Neural-network predictions (not calculations).

cubic CuMoO4 (copper(II) molybdate) [Fd-3m], (310) facet; ML-RPBE; energy of adsorption of CH3 (GGA-RPBE): 0.58 eV